Estimates, from a fitted model

For each compound: ML-estimated enthalpy of formation [eV/atom]; ML-estimated tensile modulus [GPa]; ML-estimated bulk modulus [GPa]; ML-estimated melting point [K]; ML-estimated volume per atom [Å³]
CdOs2Se5, -0.38 77 78 1325 21
Bi2Fe3, 0.13 83 63 1119 18.2
Cs6K3Fe2I3Br10, -1.67 16.6 14.1 767 39
CaH6SeO7, -1.38 41.9 37.9 674 10.2
IrCs2Br6, -1.19 14.7 12.1 783 34
Rh2Ti, -0.62 238 219 1815 14.4
CoN2.82C0.1, 0.47 112 86 864 11.7
Zr13Ge4, -0.60 157 111 2024 21
AsH8O8, -1.01 25.4 19.4 360 9.4
Hf5Si3, -0.85 238 146 2824 18.2
Ni4Tm3Ge4, -0.76 155 126 1633 16.3
europium digermanide, -0.62 71 54 1318 23
YPd, -0.86 85 92 1695 22
Bi2Fe, 0.13 65 61 827 24
Ta5Ge3, -0.40 264 209 2445 16.5
Sb3Au5, -0.03 63 92 822 21
P63/mmc LiIn3, -0.20 30.6 39.7 592 23
Fe1.85Ti0.15O3 (R-3, no. 148), -1.83 206 203 1696 10.3
Ni3Tl2S6, -0.39 58 48.3 986 19.4
ScC12, -0.02 328 177 2166 8.7
Cs4HF5, -2.70 23.7 22.9 719 23
Hg2C6, 0.50 64 44.0 1017 15.7
In0.4La0.6CoO2.985, -2.18 181 155 1730 11.1
Mg2N11, 0.18 52 35.4 613 13.2